{"compound": "PrSc4Ga7Ir11", "space_group": "Pmma", "method": "ML-r2SCAN", "remark": "without LO-TO splitting", "highest zone-center phonon frequency [cm⁻¹]": 300}
{"compound": "tetragonal Rb3Bi(AsO4)2", "space_group": "P4/mmm, No. 123", "method": "ML-r2SCAN", "remark": "without LO-TO splitting", "highest zone-center phonon frequency [cm⁻¹]": 879}
{"compound": "orthorhombic Fe2GeSeS2", "space_group": "Imm2, No. 44", "method": "ML-r2SCAN", "remark": "without LO-TO splitting", "highest zone-center phonon frequency [cm⁻¹]": 346}
{"compound": "Mg2Cr3VS8", "space_group": "R-3m", "method": "ML-r2SCAN", "remark": "without LO-TO splitting", "highest zone-center phonon frequency [cm⁻¹]": 389}
{"compound": "monoclinic FeCl2 (ferrous chloride)", "space_group": "C2/m, No. 12", "method": "ML-r2SCAN+U+rVV10", "remark": "without LO-TO splitting", "highest zone-center phonon frequency [cm⁻¹]": 278}
{"compound": "orthorhombic Tl2S3 (thallium(III) sulfide)", "space_group": "Pnma, No. 62", "method": "ML-r2SCAN", "remark": "without LO-TO splitting", "highest zone-center phonon frequency [cm⁻¹]": 408}
{"compound": "rhombohedral Au2AsC6", "space_group": "R-3m, No. 166", "method": "ML-HSE06", "remark": "without LO-TO splitting", "highest zone-center phonon frequency [cm⁻¹]": 1726}
{"compound": "orthorhombic CdZnP4", "space_group": "C222_1, No. 20", "method": "ML-HSEsol", "remark": "without LO-TO splitting", "highest zone-center phonon frequency [cm⁻¹]": 485}